{"formula": "amorphous Al2O3-TiO2 (38.9 mol% Al2O3, balance TiO2)", "xc": "ML-r2SCAN+rVV10", "remark": "a learned potential made the glass", "material density [g/cm3]": 3.6}
{"formula": "amorphous Te18Ge24Ga28Se30", "xc": "ML-r2SCAN+rVV10", "remark": "a learned potential made the glass", "material density [g/cm3]": 5.1}
{"formula": "amorphous La2O3-Ta2O5 (35 mol% Ta2O5, balance La2O3)", "xc": "ML-r2SCAN+rVV10", "remark": "a learned potential made the glass", "material density [g/cm3]": 7.0}
{"formula": "amorphous Si44Al38Y18 oxynitride with 27% N", "xc": "ML-r2SCAN+rVV10", "remark": "a learned potential made the glass", "material density [g/cm3]": 3.4}
{"formula": "amorphous S16Se16Sn42Te26", "xc": "ML-r2SCAN+rVV10", "remark": "a learned potential made the glass", "material density [g/cm3]": 5.4}
{"formula": "amorphous Fe65Bi35 oxynitride with 13% N", "xc": "ML-r2SCAN+rVV10", "remark": "a learned potential made the glass", "material density [g/cm3]": 6.9}
{"formula": "amorphous SiO2-La2O3-HfO2 (31.6 mol% HfO2 and 17 mol% La2O3, balance SiO2)", "xc": "ML-r2SCAN+rVV10", "remark": "a learned potential made the glass", "material density [g/cm3]": 5.4}
{"formula": "amorphous Y0.45Si0.31Al0.24OxNy (N/(N+O) = 0.05)", "xc": "ML-r2SCAN+rVV10", "remark": "a learned potential made the glass", "material density [g/cm3]": 4.0}
{"formula": "amorphous B39P13W48", "xc": "ML-r²SCAN", "remark": "a learned potential made the glass", "material density [g/cm3]": 13.4}
{"formula": "amorphous Co50B25P25", "xc": "ML-r²SCAN", "remark": "a learned potential made the glass", "material density [g/cm3]": 6.7}
{"formula": "amorphous Al0.6Ti0.22Si0.18OxNy (N/(N+O) = 0.44)", "xc": "ML-r2SCAN+rVV10", "remark": "a learned potential made the glass", "material density [g/cm3]": 3.3}
{"formula": "amorphous Fe73Pt15Hf12", "xc": "ML-r²SCAN", "remark": "a learned potential made the glass", "material density [g/cm3]": 10.8}
{"formula": "amorphous Nb26S74", "xc": "ML-r2SCAN+rVV10", "remark": "a learned potential made the glass", "material density [g/cm3]": 3.2}
{"formula": "amorphous Al2O3-B2O3-Ta2O5 (26 mol% B2O3 and 13 mol% Ta2O5, balance Al2O3)", "xc": "ML-r2SCAN+rVV10", "remark": "a learned potential made the glass", "material density [g/cm3]": 3.8}
{"formula": "amorphous Lu51N44B5 oxynitride with 39% N", "xc": "ML-r2SCAN+rVV10", "remark": "a learned potential made the glass", "material density [g/cm3]": 7.2}
{"formula": "amorphous CaO-Nb2O5-TiO2 (30.7 mol% TiO2 and 22.7 mol% Nb2O5, balance CaO)", "xc": "ML-r2SCAN+rVV10", "remark": "a learned potential made the glass", "material density [g/cm3]": 4.0}
{"formula": "amorphous As14Ge3Se61S22", "xc": "ML-r2SCAN+rVV10", "remark": "a learned potential made the glass", "material density [g/cm3]": 3.8}
{"formula": "B4Co83Hf8Mo5 glass", "xc": "ML-r²SCAN", "remark": "a learned potential made the glass", "material density [g/cm3]": 9.7}
{"formula": "amorphous Nb30Ag7Te63", "xc": "ML-r2SCAN+rVV10", "remark": "a learned potential made the glass", "material density [g/cm3]": 6.1}
{"formula": "amorphous Zn0.8B0.2O1.1", "xc": "ML-r2SCAN+rVV10", "remark": "a learned potential made the glass", "material density [g/cm3]": 4.9}
{"formula": "amorphous SnO2-GeO2-ZnO (29 mol% GeO2 and 14 mol% ZnO, balance SnO2)", "xc": "ML-r2SCAN+rVV10", "remark": "a learned potential made the glass", "material density [g/cm3]": 5.8}
{"formula": "amorphous Ge25Se41Te34", "xc": "ML-r2SCAN+rVV10", "remark": "a learned potential made the glass", "material density [g/cm3]": 4.7}
{"formula": "amorphous W61Mo28Al11", "xc": "ML-r²SCAN", "remark": "a learned potential made the glass", "material density [g/cm3]": 14.7}
{"formula": "amorphous Ta2O5-Bi2O3-La2O3-Lu2O3 (24 mol% Bi2O3, 17 mol% La2O3 and 4 mol% Lu2O3, balance Ta2O5)", "xc": "ML-r2SCAN+rVV10", "remark": "a learned potential made the glass", "material density [g/cm3]": 7.9}
{"formula": "amorphous Si48Mg22Al19K11 oxide", "xc": "ML-r2SCAN+rVV10", "remark": "a learned potential made the glass", "material density [g/cm3]": 2.5}
{"formula": "amorphous TiO2/La2O3-doped HfO2 (9.8 mol% TiO2 and 8.7 mol% La2O3)", "xc": "ML-r2SCAN+rVV10", "remark": "a learned potential made the glass", "material density [g/cm3]": 8.5}
{"formula": "amorphous Al41Se19S40", "xc": "ML-r2SCAN+rVV10", "remark": "a learned potential made the glass", "material density [g/cm3]": 3.0}
{"formula": "amorphous Sr47Te38Hf15 oxide", "xc": "ML-r2SCAN+rVV10", "remark": "a learned potential made the glass", "material density [g/cm3]": 5.5}
{"formula": "amorphous Sn68W22Mo10 oxide", "xc": "ML-r2SCAN+rVV10", "remark": "a learned potential made the glass", "material density [g/cm3]": 6.3}
{"formula": "amorphous Sb62Mg15Sr14Hf9 oxynitride with 14% N", "xc": "ML-r2SCAN+rVV10", "remark": "a learned potential made the glass", "material density [g/cm3]": 5.7}
{"formula": "amorphous ZnO-Ga2O3-SiO2-In2O3 (12.7 mol% Ga2O3, 10.4 mol% SiO2 and 2.9 mol% In2O3, balance ZnO)", "xc": "ML-r2SCAN+rVV10", "remark": "a learned potential made the glass", "material density [g/cm3]": 5.2}
{"formula": "amorphous Hf0.87Al0.1Zr0.03O1.95", "xc": "ML-r2SCAN+rVV10", "remark": "a learned potential made the glass", "material density [g/cm3]": 8.9}